{"compound": "Dy2Zr2O", "space_group": "#223", "method": "ML-r2SCAN+rVV10", "formation energy [eV per atom]": -1.1}
{"compound": "Sr4AgTi3O12", "space_group": "#229", "method": "ML-r2SCANh", "formation energy [eV per atom]": -2.9}
{"compound": "NO2F", "space_group": "#15", "method": "ML-r2SCAN+rVV10", "formation energy [eV per atom]": -0.4}
{"compound": "LaMoF7", "space_group": "#14", "method": "ML-r2SCAN+U", "formation energy [eV per atom]": -3.5}
{"compound": "Cr2Pd5AlS2", "space_group": "#139", "method": "ML-r²SCAN", "formation energy [eV per atom]": -0.5}
{"compound": "MgSc2Cr2B8P4W4", "space_group": "#186", "method": "ML-r²SCAN", "formation energy [eV per atom]": -0.6}
{"compound": "Sc4BN5", "space_group": "#5", "method": "ML-HSE", "formation energy [eV per atom]": -1.8}
{"compound": "K3YNp2S6", "space_group": "#12", "method": "ML-r2SCAN+rVV10", "formation energy [eV per atom]": -2.0}
{"compound": "CaYZn2FeRh", "space_group": "#191", "method": "ML-r²SCAN", "formation energy [eV per atom]": -0.3}
{"compound": "La3Ge13Te4As5", "space_group": "#123", "method": "ML-r2SCAN+rVV10", "formation energy [eV per atom]": -0.4}
{"compound": "MgIn2Ir2", "space_group": "R-3m", "method": "ML-rev-vdW-DF2", "formation energy [eV per atom]": -0.2}
{"compound": "YCuNiS4", "space_group": "#6", "method": "ML-r2SCAN+rVV10", "formation energy [eV per atom]": -1.0}